Calculated results with some random noise added

4H-SiC, chlorine substituting for carbon by approximate HSE06 => transition level above valence band (+3/+2) 1.58 eV